Estimated by a model fitted to DFT

Pt (100) (Fm-3m)/ErAuSn (110) (F-43m)
functional: ML-predicted r2SCAN+rVV10
remark: this method failed a lab check: work of separation
W_sep: 4.03 J m-2

CoSi (110) (P213)/BaF2 (110) (Fm-3m)
functional: ML-predicted r2SCAN+rVV10
remark: this method failed a lab check: work of separation
W_sep: 0.81 J m-2

NaNO3 (0001) (R-3c)/C (111) (Fd-3m)
functional: ML-predicted r2SCAN+rVV10
W_sep: 1.98 J m-2

Hf2Ge (101) (I4/mcm)/LaRu2 (100) (Fd-3m)
functional: ML-predicted r2SCAN+rVV10
W_sep: 3.51 J m-2

Ba3SnO (110) (Pm-3m)/Ga2O3 (01-12) (R-3c)
functional: ML-predicted r2SCAN+rVV10
remark: this method failed a lab check: work of separation
W_sep: 1.33 J m-2

ScB2 (11-20) (P6/mmm)/Mg (0001) (P63/mmc)
functional: ML-predicted r2SCAN+rVV10
W_sep: 2.29 J m-2

V2AlC (10-10) (P63/mmc)/SnO2 (100) (P42/mnm)
functional: ML-predicted r2SCAN+rVV10
remark: this method failed a lab check: work of separation
W_sep: 1.75 J m-2

Re (0001)/B-terminated HfB2 (0001) interface
functional: ML-predicted r2SCAN+rVV10
remark: this method has passed no lab check, and failed one on pairs that react
W_sep: 5.62 J m-2